| Compound | Space group | Theory | Result |
|---|---|---|---|
| yttrium magnesium aluminum sulfide (YMgAl$_5$S$_{10}$) | P2/m | ML-HSE06 | ε$_∞$ 4.7 |
| strontium titanium oxide (SrTi$_5$O$_{11}$) | P2$_1$/c | ML-HSE06, on the structure from r2SCANh | HSE06 electronic dielectric constant 4.9 |
| SnGeF$_6$ | Fm$\bar{3}$m | ML-HSE06 | ε$_∞$ 2.2 |
| zinc gold fluoride (Zn$_2$AuF$_5$) | C2/c | ML-r2SCAN | ε$_∞$ 3.0 |